Task: estimate the ML-r²SCAN result for Sc₄B₃ (Cmc2₁, orthorhombic).
Answer: estimated electronic band gap 0.00 eV

Task: estimate the ML-r²SCAN result for Sc₄Ti₂MnGe (C2/m, monoclinic).
Answer: formation energy -0.22 eV atom⁻¹

Task: estimate the ML-r²SCAN result for Pd₈InGa₂ (C2/m, monoclinic).
Answer: estimated electronic band gap 0.00 eV

Q: What does ML-r2SCAN+rVV10 with HSE06 band edges give for Pd(001) on Ti-ended CaTiO3(010) (orthorhombic perovskite structure)?
A: The barrier height ΦBn is 1.00 eV.

Task: estimate the ML-r2SCAN with HSE06 band edges result for ZrGe₂ on an O-terminated diamond (110) substrate (remark: this method failed a lab check).
Answer: barrier height ΦBn 3.61 eV

Q: What does ML-r²SCAN give for Rb₂K₂IrO₄ (C2/m, monoclinic)?
A: The effective mass of electrons is 14.1 m0.

Q: What does ML-r²SCAN give for amorphous zinc tantalum oxide (Ta/(Zn+Ta) = 0.23) (remark: a learned potential made the glass)?
A: The total dielectric constant (electronic + ionic) is 15.7.

Task: estimate the ML-r²SCAN result for a-Te–Se (17 at.% Te and 83 at.% Se) (remark: a learned potential made the glass).
Answer: total dielectric constant (electronic + ionic) 12.7

Task: estimate the ML-r2SCAN+rVV10 result for V (110) on an antifluorite-structured Li₂O (111) substrate (remark: this method failed a lab check).
Answer: separation work 0.81 J m⁻²

Q: What does ML-r2SCAN+rVV10 with HSE06 band edges give for an O_S center in C₁₅H₁₈O₂S (P2₁, monoclinic) (remark: further charges may be stable)?
A: The transition level ε(+1/0) measured from the VBM is 0.30 eV.

Q: What does ML-r²SCAN give for a dilute Ni impurity in Ag (P6₃/mmc, hexagonal)?
A: The solution energy relative to the elemental solute is 0.93 eV.

Q: What does ML-r2SCAN with HSE06's shift give for a-ZrSiBaOx (Zr:Si:Ba = 43:40:17) (remark: a learned potential made the glass; this method failed a lab check)?
A: The estimated optical band gap (Tauc) is 5.57 eV.

Task: estimate the ML-DD-r2SCANH with spin-orbit coupling result for KCuZnTe₂ (I4̄m2, tetragonal).
Answer: estimated electronic band gap 1.88 eV

Q: What does ML-r²SCAN give for NbTa₂V₄Bi₄ (P4/mmm, tetragonal)?
A: The formation energy is -0.01 eV atom⁻¹.

Task: estimate the ML-r2SCAN with hybrid band edges result for a 4H-SiC channel with an a-Zn₀.₇Sm₀.₃O₀.₇N₀.₃ dielectric (remark: a learned potential made the glass; this method failed a lab check; 4f levels left out).
Answer: CBO (Zn₀.₇Sm₀.₃O₀.₇N₀.₃ relative to 4H-SiC) -1.36 eV

Task: estimate the ML-r2SCAN+rVV10 result for amorphous Ta84Lu16 oxide (remark: a learned potential made the glass).
Answer: dens. 7.83 g/cm^3

Task: estimate the ML-r2SCAN with HSE06 band edges result for an O_P center in Sr₃P₁₄ (P2₁/c, monoclinic) (remark: further charges may be stable).
Answer: acceptor ionization energy (0/−1) 1.64 eV

Q: What does ML-r²SCAN give for Gd₂IrO₆ (P2₁2₁2₁, orthorhombic) (300 K)?
A: The lattice thermal conductivity κl in the absence of isotopic disorder is 3.8 W/(m K).

Q: What does ML-r²SCAN give for the Mg₂Cu₂Zn (110) surface (C2/c, monoclinic)?
A: The WF is 3.61 eV.

Q: What does ML-r2SCAN+U give for Cr₄CuBi₃AsO₁₃ (R3m, rhombohedral)?
A: The effective mass of electrons is 1.81 m0.

Task: estimate the ML-r²SCAN result for Rb₂Na₄CdAs₂Te (R3̄m, rhombohedral).
Answer: estimated electronic band gap 1.15 eV

Q: What does ML-r2SCAN+rVV10 give for P63mc ZnO(0001)A on C2/c Y2MoO6(100) (remark: this method failed a lab check)?
A: The ideal work of separation (W_sep) is 1.80 J m⁻².

Q: What does ML-r2SCAN+rVV10 with HSE06 band edges give for P4/nmm Bi2OS2(001) on P63/m Ba4Ta2O9(0001)?
A: The valence band offset Ev(Bi₂OS₂) − Ev(Ba₄Ta₂O₉) is -0.47 eV.

Q: What does ML-r2SCAN with HSE06 band edges give for Ga vacancy in InGaSb2 (I-42d) (in the growth that favours it most) (remark: further charges may be stable)?
A: The ΔHf (EF = E_VBM + Eg/2) is 1.70 eV.

Task: estimate the ML-HSE result for Rb6AlIn3P6 (C2).
Answer: electronic dielectric constant 5.86

Task: estimate the ML-r2SCAN+rVV10 result for Mg (0001) on a fluorite-structured CeO₂ (110) substrate (remark: this method failed a lab check).
Answer: separation work 1.98 J m⁻²

Task: estimate the ML-r2SCAN+rVV10 result for KHC₅S₂O₄ (P2₁/c, monoclinic).
Answer: effective mass of electrons 5.5 m0

Q: What does ML-r2SCAN+rVV10 give for the trigonal SrMg₂As₂ (0001)/cubic Cu (100) interface, lattice match 4 (remark: this method failed a lab check)?
A: The ideal work of separation (W_sep) is 1.66 J m⁻².

Q: What does ML-HSE give for Na₆SeS₅ (P31m, trigonal)?
A: The estimated electronic band gap is 2.11 eV.

Task: estimate the ML-r2SCAN+rVV10 result for amorphous Si97Zn3 oxynitride with 83% N (remark: a learned potential made the glass).
Answer: energy of formation ΔEf -1.32 eV atom⁻¹

Task: estimate the ML-r2SCAN, from the Fermi surface result for Ca₂CoZn₈ (P4/mmm, tetragonal).
Answer: ⟨ħω_p⟩ 3.94 eV

Task: estimate the ML-r2SCAN+rVV10 result for amorphous La55B32Mg13 oxide (remark: a learned potential made the glass).
Answer: energy of formation ΔEf -3.36 eV atom⁻¹